Formula & Symmetry & System & Method & Antisite pair formation energy (nearby sites) [eV] \\
\hline
InZrSeS & R3m, #160 & Se–In exchange defect, charge: 0 & ML-r2SCAN meta-GGA & 2.08 \\